At the ML-DFT-r2SCAN level, the (311) surface of Ru$_{2}$Si [Fm$\bar{3}$m, #225] shows a surface energy of 1.92 J/m^2.